Within ML-r2SCAN+rVV10 with HSE06 band edges, a vacant strontium site (VSr) in Ga2SrP2 (R-3m) (in the growth environment that most promotes this defect) (remark: further charges may be stable) is found to have a formation energy with Fermi level in mid gap of 0.03 eV. Within ML-r²SCAN, a (10-14) slab of Sn15HfBi16O56 (R-3) (from the bulk band edges) is found to have an ionization energy of 6.12 eV. Within ML-r2SCAN with HSE06 band edges, TiSi2 on β-Ga2O3(010) (remark: this method failed a lab check) is found to have an electron barrier of 0.17 eV. SiO2/HfO2 (amorphous, oxide dipole layer with Te/Sn = 75/25) was studied in ML-r²SCAN (remark: a learned potential made the glass; this method failed a lab check; the HfO2 is largely crystalline), where its threshold shift equals -0.653 V. Within ML-HSE06, on the structure from r2SCAN+U, PuU2Ba3O9 (C2/m) is found to have an electronic permittivity of 4.40. Within ML-r²SCAN, a pair of Ru_Ba and Ba_Ru antisite defects in RuBa4O6 (R-3c) (charge: 0) is found to have an energy to exchange two nearby atoms of 3.57 eV. Hf2Ca3 (I4/mmm) was studied in ML-r²SCAN, where its bulk modulus equals 29.2 GPa. hafnium carbide/zinc oxide (0001) was studied in ML-r²SCAN, where its interface energy equals -3.82 J/m². Within ML-GGA-PBEsol, a (110) slab of Ru2NiZr3 (P4/mmm) is found to have a surface energy of 2.04 J/m². SrMg2(P2O7)2 (P-1) (at 300 K) was studied in ML-r2SCAN+U, where its isotopically pure lattice thermal conductivity equals 2.50 W/(m K). InW(PO4)3 (R-3) was studied in ML-r²SCAN, where its formation energy equals -2.30 eV per atom. the a-GaAlO3–silicon interface was studied in ML-r2SCAN with hybrid band edges, after melting in r2SCAN (remark: this method failed a lab check), where its electron barrier equals 0.22 eV.